Machine-learning estimates for materials that may not exist (not simulated directly)

rhombohedral K₂Mg₃Cl₈ [R3̄m]
functional: ML-r²SCAN + spin-orbit coupling
electronic band gap at the r2SCAN+SOC level: 5.96 eV

monoclinic KErP₄O₁₂ [P2₁]
functional: ML-r2SCAN meta-GGA
cohesive energy: 5.64 eV per atom

triclinic Ca₂Ga₄Ag₈As₃Au₄ [P1̄]
functional: ML-r2SCAN meta-GGA
spectral width of the hyperbolic regime: 0.000 eV

tetragonal CsZn₄P₃ [P4/mmm]
functional: ML-r2SCAN meta-GGA
vibrational zero-point energy: 29.9 meV atom⁻¹